Estimates for ideal, clean interfaces

Formula & Functional & Remark & Result \\
\hline
Cu3Au(111)–ZrSi2(001) interface & ML-estimated r²SCAN+rVV10 & this method has passed no lab check, and failed one on pairs that react & interfacial cleavage energy 2.66 J m⁻² \\
AlPO4(0001) [P3121] deposited on ZnGeO3(0001) [R-3] & ML-estimated r²SCAN+rVV10 & - & work of separation (WoS) 1.9 J m⁻² \\
Na2S(111) [Fm-3m] deposited on ZrO2(111) [Fm-3m] & ML-estimated r²SCAN+rVV10 & - & work of separation (WoS) 0.33 J m⁻² \\
ZrMo2(111) [Fd-3m] deposited on ZrB12(111) [Fm-3m] & ML-estimated r²SCAN+rVV10 & - & work of separation (WoS) 7.47 J m⁻² \\
TaN(10-10) [P-62m] deposited on TbTe(100) [Fm-3m] & ML-estimated r²SCAN+rVV10 & - & work of separation (WoS) 2.26 J m⁻² \\
CrO2(100) [P42/mnm] deposited on BaPdS2(110) [Cmcm] & ML-estimated r²SCAN+rVV10 & this method failed a lab check: work of separation & work of separation (WoS) 0.94 J m⁻² \\
NbIr(100) [P4/mmm] deposited on Gd2BiO2(101) [I4/mmm] & ML-estimated r²SCAN+rVV10 & - & work of separation (WoS) 2.67 J m⁻² \\
RhSi(100) [P213] deposited on Nb3Te(100) [Pm-3n] & ML-estimated r²SCAN+rVV10 & - & work of separation (WoS) 3.39 J m⁻² \\
SrTiO3(110) [Pm-3m] deposited on Ge(100) [Fd-3m] & ML-estimated r²SCAN+rVV10 & - & work of separation (WoS) 0.98 J m⁻² \\
Pt3Ge(112) [I4/mcm] deposited on AlP(110) [F-43m] & ML-estimated r²SCAN+rVV10 & this method failed a lab check: work of separation & work of separation (WoS) 2.14 J m⁻² \\
P4/nmm LaCuOS(102) on Fm-3m CaS(100) & ML-estimated r²SCAN+rVV10 & - & work of separation (WoS) 1.07 J m⁻² \\
IrGe4(10-10) [P3121] deposited on Sb2Te3(0001) [R-3m] & ML-estimated r²SCAN+rVV10 & this method failed a lab check: work of separation & work of separation (WoS) 0.73 J m⁻² \\
W2C(010) [Pbcn] deposited on TmTl(111) [Pm-3m] & ML-estimated r²SCAN+rVV10 & - & work of separation (WoS) 3.44 J m⁻² \\
P63/mmc PdTe(10-11) on Pnma SrCaGe(001) & ML-estimated r²SCAN+rVV10 & this method failed a lab check: work of separation & work of separation (WoS) 1.51 J m⁻² \\
Pnma HfSi(001) on I4/mmm In(001) & ML-estimated r²SCAN+rVV10 & - & work of separation (WoS) 1.76 J m⁻² \\
Zr(0001) on CaF2(110) (fluorite structure) & ML-estimated r²SCAN+rVV10 & this method failed a lab check: a work of adhesion's change between two substrates & interfacial cleavage energy 1.05 J m⁻² \\
Ca3VN3(100) [Cmcm] deposited on TaON(100) [P21/c] & ML-estimated r²SCAN+rVV10 & - & work of separation (WoS) 1.4 J m⁻² \\
Ti2AlN(0001) [P63/mmc] deposited on KAlF4(001) [P4/mbm] & ML-estimated r²SCAN+rVV10 & this method failed a lab check: work of separation & work of separation (WoS) 0.24 J m⁻² \\
ZrN(100) [Fm-3m] deposited on Zr(10-11) [P63/mmc] & ML-estimated r²SCAN+rVV10 & - & work of separation (WoS) 3.11 J m⁻² \\
P6/mmm MgB2(10-10) on I41md NbAs(001) & ML-estimated r²SCAN+rVV10 & - & work of separation (WoS) 5.08 J m⁻² \\
P63/mmc MnBi(10-10) on I4/m Ti4O5(101) & ML-estimated r²SCAN+rVV10 & - & work of separation (WoS) 1.89 J m⁻² \\
PdAs2(110) [Pa-3] deposited on CuSe2(010) [Pnnm] & ML-estimated r²SCAN+rVV10 & - & work of separation (WoS) 0.74 J m⁻² \\
Nb2B3(010) [Cmcm] deposited on V(110) [Im-3m] & ML-estimated r²SCAN+rVV10 & - & work of separation (WoS) 4.48 J m⁻² \\
Si(111) [Fd-3m] deposited on AgScO2(0001) [R-3m] & ML-estimated r²SCAN+rVV10 & - & work of separation (WoS) 1.93 J m⁻² \\